ML-r²SCAN gives Sr2Au in Pnma, orthorhombic a shear modulus of 10.4 GPa.
ML-r²SCAN predicts that AgHgVO4 in P21/c, monoclinic has a shear modulus of 14.4 GPa.
ML-r²SCAN+rVV10 gives Cs2Si2S5 in C2/c, monoclinic a shear modulus of 6.9 GPa.
ML-r²SCAN predicts that CaFeSiB3 in P4/mbm, tetragonal has a shear modulus of 116 GPa.